Estimates for ideal, clean interfaces

| compound | theory | remark | result |
|---|---|---|---|
| Tl(0001)/Ti-terminated 312 MAX-structured Ti₃SiC₂(0001) | estimated r2SCAN+rVV10 | this method has passed no lab check, and failed one on pairs that react | interface separation energy 2.36 J/m^2 |
| P2/c InTaO₄(010) covered by Pnma Sn₂S₃(001) | estimated r2SCAN+rVV10 | - | work of separation per unit area 0.45 J/m^2 |
| Pm-3n W(111) on P63/mmc SrIn2P2(0001) | estimated r2SCAN+rVV10 | this method failed a lab check: work of separation | work of separation per unit area 3.52 J/m^2 |
| P-3m1 Ta₂C(0001) covered by I4/mcm CoSn₂(110) | estimated r2SCAN+rVV10 | - | work of separation per unit area 3.72 J/m^2 |
| R-3m RbHoSe₂(10-14) covered by Pnma NiSi(111) | estimated r2SCAN+rVV10 | this method failed a lab check: work of separation | work of separation per unit area 1.07 J/m^2 |
| I-42d AgGaS₂(101) covered by Fm-3m BaF₂(110) | estimated r2SCAN+rVV10 | - | work of separation per unit area 0.45 J/m^2 |
| Al(001)/Ti-terminated 211 MAX-structured Ti₂GaC(0001) | estimated r2SCAN+rVV10 | this method has passed no lab check, and failed one on pairs that react | interface separation energy 4.07 J/m^2 |
| P-3m1 Ti2O(0001) on Pnma HfSi(001) | estimated r2SCAN+rVV10 | - | work of separation per unit area 3.93 J/m^2 |
| Pm-3m TiRe(110) on Fm-3m ThN(111) | estimated r2SCAN+rVV10 | - | work of separation per unit area 3.83 J/m^2 |
| Pm-3m HoMg(100) on I4/mmm CaO2(001) | estimated r2SCAN+rVV10 | this method failed a lab check: work of separation | work of separation per unit area 8.37 J/m^2 |
| P4/nmm ThOS(001) covered by I4/mmm Pt₂Si(100) | estimated r2SCAN+rVV10 | this method failed a lab check: work of separation | work of separation per unit area 1.1 J/m^2 |
| Fm-3m KBr(110) covered by Pnna GeAsSe(001) | estimated r2SCAN+rVV10 | - | work of separation per unit area 0.21 J/m^2 |
| P-6m2 TaN(10-10) covered by Pm-3m YPd₃(111) | estimated r2SCAN+rVV10 | - | work of separation per unit area 2.17 J/m^2 |
| Pm-3m LaZn(110) on P-3m1 Ni2In3(01-11) | estimated r2SCAN+rVV10 | - | work of separation per unit area 2.13 J/m^2 |
| Fm-3m TaN(100) covered by I4/m Nb₅Te₄(100) | estimated r2SCAN+rVV10 | - | work of separation per unit area 0.68 J/m^2 |
| I-42m Cu₂ZnGeSe₄(101) covered by Fd-3m NdMg₂(110) | estimated r2SCAN+rVV10 | this method failed a lab check: work of separation | work of separation per unit area 2.3 J/m^2 |